Estimated by a model fitted to DFT

When I4/mcm Mo5Si3(110) on P-4m2 Ga2AsP(112) [zincblende (110)] is calculated with ML-estimated r2SCAN+rVV10 (remark: this method failed a lab check: work of separation), the work of interfacial separation is 2.31 J m-2. When orthorhombic GeSe(001) on top of antifluorite Na2O(110) is calculated with ML-estimated r2SCAN+rVV10, the work of interfacial separation is 1.01 J m-2.